Machine-learning estimates, not calculations

P63/mmc Nb2GaC(10-10) on Cmc21 Si2N2O(100) / surrogate r2SCAN+rVV10 (remark: this method failed a lab check: work of separation) / work per unit area to separate the interface into two free surfaces 2.01 J/m^2
Au (110) [Fm-3m] on a PtCoO2 (0001) [R-3m] substrate / surrogate r2SCAN+rVV10 / work per unit area to separate the interface into two free surfaces 3.7 J/m^2
YH2 (111) [Fm-3m] on a CdCl2 (0001) [R-3m] substrate / surrogate r2SCAN+rVV10 (remark: this method failed a lab check: work of separation) / work per unit area to separate the interface into two free surfaces 0.61 J/m^2
ZnSe (110) [F-43m] on a CsPbBr3 (010) [Pnma] substrate / surrogate r2SCAN+rVV10 / work per unit area to separate the interface into two free surfaces 0.4 J/m^2
PtSi (011) (MnP type) with an AgMg (110) overlayer / surrogate r2SCAN+rVV10 (remark: this method has passed no lab check, and failed one on pairs that react) / reversible work per unit area to separate the interface into two free surfaces 2.24 J/m^2
FeSi (110) [P213] on a Li2Te (110) [Fm-3m] substrate / surrogate r2SCAN+rVV10 / work per unit area to separate the interface into two free surfaces 1.18 J/m^2
Ta2O5 (100) (B-type pentoxide type) with a RuAl (110) overlayer / surrogate r2SCAN+rVV10 (remark: this method failed a lab check: a work of adhesion's change between two substrates) / reversible work per unit area to separate the interface into two free surfaces 1.5 J/m^2
I41md NbAs(101) on R3m GeTe(11-20) / surrogate r2SCAN+rVV10 (remark: this method failed a lab check: work of separation) / work per unit area to separate the interface into two free surfaces 1.42 J/m^2
P6/mmm LaCu2(10-11) on Pnma NdRhO3(001) / surrogate r2SCAN+rVV10 (remark: this method failed a lab check: work of separation) / work per unit area to separate the interface into two free surfaces 3.23 J/m^2
Nb2AlC (0001) [P63/mmc] on a Sc2C (01-11) [P-3m1] substrate / surrogate r2SCAN+rVV10 / work per unit area to separate the interface into two free surfaces 3.53 J/m^2
Cr5B3 (101) [I4/mcm] on a ZrRh3 (110) [Pm-3m] substrate / surrogate r2SCAN+rVV10 / work per unit area to separate the interface into two free surfaces 5.38 J/m^2
Rh (110) [Fm-3m] on a LaCuOS (001) [P4/nmm] substrate / surrogate r2SCAN+rVV10 (remark: this method failed a lab check: work of separation) / work per unit area to separate the interface into two free surfaces 2.68 J/m^2
Pt (100) [Fm-3m] on a WSe2 (0001) [P63/mmc] substrate / surrogate r2SCAN+rVV10 (remark: this method failed a lab check: work of separation) / work per unit area to separate the interface into two free surfaces 1.37 J/m^2
Fd-3m YPt2(100) on P-3m1 Sb2Te(0001) / surrogate r2SCAN+rVV10 / work per unit area to separate the interface into two free surfaces 1.72 J/m^2
Ba2CaWO6 (110) [I4/m] on a BaSnO3 (110) [Pm-3m] substrate / surrogate r2SCAN+rVV10 / work per unit area to separate the interface into two free surfaces 1.09 J/m^2
LaGa2 (10-12) [P6/mmm] on a ScSi (010) [Cmcm] substrate / surrogate r2SCAN+rVV10 / work per unit area to separate the interface into two free surfaces 1.79 J/m^2
As2Se3 (010) [P21/c] on a TiNiSn (110) [F-43m] substrate / surrogate r2SCAN+rVV10 / work per unit area to separate the interface into two free surfaces 1.73 J/m^2
SmRh (100) [Pm-3m] on an Y2Ti2O7 (110) [Fd-3m] substrate / surrogate r2SCAN+rVV10 (remark: this method failed a lab check: work of separation) / work per unit area to separate the interface into two free surfaces 1.87 J/m^2
P6/mmm YSi2(11-20) on P42/mnm MoO2(100) / surrogate r2SCAN+rVV10 / work per unit area to separate the interface into two free surfaces 1.09 J/m^2
P-3m1 Ta2C(0001) on P-3m1 CaZn2P2(0001) / surrogate r2SCAN+rVV10 (remark: this method failed a lab check: work of separation) / work per unit area to separate the interface into two free surfaces 2.62 J/m^2
LaZn (110) [Pm-3m] on a ZnO (11-20) [P63mc] substrate / surrogate r2SCAN+rVV10 (remark: this method failed a lab check: work of separation) / work per unit area to separate the interface into two free surfaces 2.07 J/m^2
P42/mnm TaO2(100) on P2/c ScNbO4(010) / surrogate r2SCAN+rVV10 (remark: this method failed a lab check: work of separation) / work per unit area to separate the interface into two free surfaces 1.44 J/m^2
SrMg2N2 (10-11) [P-3m1] on a SrMg2As2 (10-11) [P-3m1] substrate / surrogate r2SCAN+rVV10 / work per unit area to separate the interface into two free surfaces 0.93 J/m^2
TiH2 (101) [I4/mmm] on a CuAl2 (211) [I4/mcm] substrate / surrogate r2SCAN+rVV10 / work per unit area to separate the interface into two free surfaces 1.93 J/m^2